Machine-learning estimates, not calculations

1. NiSi₂ (111)–Sr (111) interface: surrogate r2SCAN+rVV10 (remark: this method has passed no lab check, and failed one on pairs that react) work of separation 2 J/m²